Properties predicted by machine learning for real and hypothetical materials (not first-principles results)

We ran ML-r2SCAN meta-GGA on MnMo₈Nb₂ (Fd3̄m, cubic) and found that its bare plasma frequency ω_pl is 4.12 eV.